monoclinic Y3Ti3O8Se2 (No. 11)
functional: ML-r²SCAN+U
E_form: -3.3 eV per atom

EuTiCr3As5 (P3m1)
functional: ML-DFT (r2SCAN)
E_form: -0.7 eV per atom

triclinic LuSn2TaN4 (No. 1)
functional: ML-r²SCAN+rVV10
E_form: -0.9 eV per atom

tetragonal Mn2Ni8Ga3Al2Si (No. 99)
functional: ML-DFT (r2SCAN)
E_form: -0.4 eV per atom

CaCoF5 (P21/c)
functional: ML-r²SCAN+U+rVV10
E_form: -3.1 eV per atom

cubic TaCrFeGe (No. 216)
functional: ML-DFT (r2SCAN)
E_form: 0.0 eV per atom

monoclinic MgZrN2 (No. 13)
functional: ML-hybrid DFT (HSE06)
E_form: -1.5 eV per atom

trigonal Ba4Zn3Cd2Te6F6 (No. 164)
functional: ML-DFT (r2SCAN)
E_form: -2.2 eV per atom

triclinic Ba2MnRuO5 (No. 2)
functional: ML-DFT (r2SCAN)
E_form: -2.3 eV per atom

Ca14SiAu6N5 (P3m1)
functional: ML-DFT (r2SCAN)
E_form: -0.9 eV per atom

monoclinic RaCaRe2Bi2O12 (No. 14)
functional: ML-DFT (r2SCAN)
E_form: -2.1 eV per atom

Cs3Ca4 (Cmcm)
functional: ML-r²SCAN+rVV10
E_form: 0.1 eV per atom

hexagonal Co6B (No. 194)
functional: ML-DFT (r2SCAN)
E_form: 0.0 eV per atom

tetragonal Ba2AgAu7 (No. 115)
functional: ML-DFT (r2SCAN)
E_form: -0.5 eV per atom

hexagonal RbAgSO4 (No. 173)
functional: ML-DFT (r2SCAN)
E_form: -1.5 eV per atom

tetragonal CaMg9Zn2 (No. 141)
functional: ML-DFT (r2SCAN)
E_form: -0.1 eV per atom